# A fitted model's guesses for real and hypothetical materials (not calculations)

We ran ML-DFT (r2SCAN) on Cu2 Ga4 Sr3 (C2/m, monoclinic) and found that its unscreened free-carrier plasma energy ħω_p is 3.61 eV.

We ran ML-DFT (r2SCAN) on Ba1 Bi2 O4 (I4_1, tetragonal) and found that its maximum longitudinal piezoelectric strain constant is 12.8 pC/N.